Approximate values from a learned model for real and hypothetical materials (not calculations):

[ML-r2SCAN] Y5Cd3Si10Ag12 (C222_1, #20): reflectance at 450 nm = 49.6 %
[ML-r2SCAN] Ca3Mg3In8Sn2 (Amm2, #38): reflectance at 450 nm = 72.7 %
[ML-r2SCAN] Au3GaSn3 (R-3): reflectance at 450 nm = 74.8 %
[ML-r2SCAN] MgZr2TiC (P4/mmm): reflectance at 450 nm = 48.5 %
[ML-r2SCAN] BaTiRh4Sn2 (P-6m2, #187): reflectance at 450 nm = 50.7 %
[ML-r2SCAN] Hf15Mn5ZnCo3 (Fddd, #70): reflectance at 450 nm = 51.8 %
[ML-r2SCAN] La12Ni3Ir4Pd9 (P1, #1): reflectance at 450 nm = 48.9 %
[ML-r2SCAN] CaNi2TeP (I4mm, #107): reflectance at 450 nm = 36.7 %
[ML-r2SCAN] CaAlGe (P-6m2, #187): reflectance at 450 nm = 44.7 %
[ML-r2SCAN] AlScCu2Sn2 (P3m1, #156): reflectance at 450 nm = 56.1 %
[ML-r2SCAN] NbSn8 (I4/mmm, #139): reflectance at 450 nm = 73.5 %
[ML-r2SCAN] Zr5Mn2Ir2 (P31m, #157): reflectance at 450 nm = 49.5 %
[ML-r2SCAN] Ta3Ga3Co2Cu4 (I4mm, #107): reflectance at 450 nm = 49.6 %
[ML-r2SCAN] Sc4As3Se (Cmmm, #65): reflectance at 450 nm = 37.5 %
[ML-r2SCAN] LaTiAl3Cr2Cu3 (Cmcm): reflectance at 450 nm = 52.6 %
[ML-r2SCAN] LiMnSe2 (P-3m1): reflectance at 450 nm = 26.2 %
[ML-r2SCAN] NbV2Fe6Si3 (Fm-3m, #225): reflectance at 450 nm = 57.9 %
[ML-r2SCAN] Ba12Hf7ScTi2O30 (P4/nmm, #129): reflectance at 450 nm = 10.1 %
[ML-r2SCAN+rVV10] Ca2InSbP (P2_1/m, #11): reflectance at 450 nm = 38.7 %
[ML-r2SCAN] RhPdCuSi2 (I-4m2, #119): reflectance at 450 nm = 46.4 %
[ML-r2SCAN] TiNbTcPoPd3 (P3m1): reflectance at 450 nm = 56.5 %
[ML-r2SCAN] RhPtGe4 (C2/c, #15): reflectance at 450 nm = 52.9 %
[ML-r2SCAN+rVV10] Ag2AlSnSe4 (I-4, #82): reflectance at 450 nm = 26.4 %
[ML-r2SCAN] Hf4InNi4Pt5Rh5 (P4/mmm): reflectance at 450 nm = 58.0 %